Estimates, from a fitted model

Table. ML-estimated characteristic Debye temperature [K].
SmDyBr6: 153
Be3Al2Ge6O18: 602
CaAgPbF7: 245
GdLi6Sn6: 256
C8La2Mo4: 465
Re3Ge6.83Ga0.17: 428
Co6Cr6Ga: 489
Au0.38Pt0.62Te2: 189